Estimates only: a machine-learned model predicted what each named method would give, and no value below is a calculation or measurement. Some random noise has been added.

Turning to a pair made of the Li interstitial and a substitutional C dopant in diamond cubic elemental silicon, the estimated HSE06 pair binding energy (energy released on pairing) for neutral defects amounts to 0.2 eV.
For the binding energy (positive if they attract) (between neutral defects) for the F–Fe complex (F_{i}–Fe_{Ge}) in germanium (Ge), the estimated HSE06 value is 1.1 eV.
System: the V_Si–Ba_Si complex in Si-I; functional: estimated HSE06; binding energy Eb (positive means attraction) for neutral defects: 3.2 eV.
The table lists the estimated HSE06 binding energy Eb (neutral defects, > 0 is attractive) for a pair made of Cu on the Si site and Ta on the Ge site in zincblende Si0.5Ge0.5 (an ordered alloy) as about 2.2 eV.
Checked the estimated HSE06 association energy (positive means attraction) for neutral pair from neutral constituents for the As–O complex (As_Si–O_Si) in zincblende SiGe (F-43m, alloy in an ordered configuration) and got 0.79 eV.
For a complex of interstitial zirconium and interstitial fluorine in Ge, estimated HSE06 gives the binding energy E_b for neutral defects (energy released on pairing) as about 1.5 eV.
What does estimated HSE06 give for the E_bind (energy cost of separating the pair) for neutral defects of Li on Ge's site next to interstitial Nb in zinc-blende SiGe (F-43m, an ordered alloy)? 2.50 eV.
The estimated HSE06 result for the binding energy of the complex (positive = bound) for neutral defects of Sc on Si's site next to Y on Si's site in zinc-blende SiGe (F-43m, an ordered alloy) is about 1.6 eV.
Estimated HSE06 predicts the binding energy (positive if they attract) (between neutral defects) for a scandium–calcium defect pair (Sc_{i}–Ca_{Si}) in Si to be 2.7 eV.
For the Cl(i)–Ni(Ge) center in Ge, we find the estimated HSE06 binding energy (positive if they attract) (between neutral defects) to be 0.3 eV.
The entry for a vacant site bordered by two Sn and two C in substitutional positions in diamond cubic elemental silicon (Fd3̄m, no. 227) records the estimated HSE06 total association energy (energy released when the vacancy and all dopants come together, all species neutral) as 2.8 eV.
